Predictions of a model fitted to DFT for known or invented materials:

Compound; Space group; Functional; Remark; Highest phonon wavenumber at q = 0 (without LO–TO splitting) [1/cm]
TlNdTe4; P4/nbm, #125; ML-r2SCAN+rVV10; without LO-TO splitting; 174